Estimates, from a fitted model

# ML-estimated band gap [eV]; ML-estimated volume per atom [Å³]; ML-estimated thermal conductivity κ [W/m·K]; ML-estimated high-frequency dielectric constant
orthorhombic Na$_2$In$_2$GeSe$_{0.4}$S$_{5.6}$ (Fdd2): 3.05, 25.6, 1.19, 4.4
CaCu1.8Co0.2F6 (P-31m): 4.08, 12.77, 2.51, 2.2
RbClO$_2$: 3.34, 19.89, 1.40, 2.6
Be$_{0.64}$Zn$_{0.36}$Se: 3.92, 18.87, 10.2, 5.7
Sr$_2$ZnCu$_2$Se$_{1.97}$S$_{0.03}$O$_2$: 2.23, 16.85, 1.70, 6.1
Te$_{0.96}$Se$_{0.04}$: 0.36, 33.7, 1.35, 25
GaIn$_2$BiS$_6$: 1.82, 23.5, 0.83, 7.4
CsTe3N7O3: 3.15, 19.56, 1.47, 3.9